# Properties predicted by machine learning for materials that may not exist (not simulated directly)

ML-r2SCAN run on monoclinic Fe₂VSc₂CaGe₇ (P2₁/m) finished: shear modulus = 56 GPa
ML-r2SCAN run on monoclinic Sn₄Lu₂S₁₁ (C2/c) finished: shear modulus = 19 GPa
ML-PBEsol run on trigonal Bi₂La₃Se (P3̄m1) finished: shear modulus = 31 GPa
ML-r2SCAN run on orthorhombic InRuY₃ (Fmmm) finished: shear modulus = 22 GPa
ML-r2SCAN run on orthorhombic CrZr₂Si₆ (C222) finished: shear modulus = 120 GPa
ML-r2SCAN run on ScNbNi2Sn2 (I-42d) finished: shear modulus = 78 GPa
ML-r2SCAN run on tetragonal PbNb₅Zr₂ (P4/mmm) finished: shear modulus = 33 GPa
ML-r2SCAN+rVV10 run on orthorhombic Ra₃Sr₂B₃O₉Br (C222₁) finished: shear modulus = 28 GPa
ML-r2SCAN run on rhombohedral In₄C₃ (R3̄m) finished: shear modulus = 58 GPa
ML-r2SCAN+U run on tetragonal HfCrO₄ (I4̄) finished: shear modulus = 97 GPa
ML-r2SCAN+rVV10 run on orthorhombic MgLa₂SiN₄ (Pnma) finished: shear modulus = 65 GPa
ML-r2SCAN run on tetragonal InRh₂Zr (P4/mmm) finished: shear modulus = 58 GPa
ML-r2SCAN run on Ti3Cr2NiSb3 (P1) finished: shear modulus = 58 GPa
ML-r2SCAN run on tetragonal Pt₉Pd₂Ir (P4/mmm) finished: shear modulus = 69 GPa
ML-r2SCAN+rVV10 run on TiTa3S6 (P63/mcm) finished: shear modulus = 78 GPa
ML-r2SCAN run on trigonal SnBaGe (P3̄m1) finished: shear modulus = 27 GPa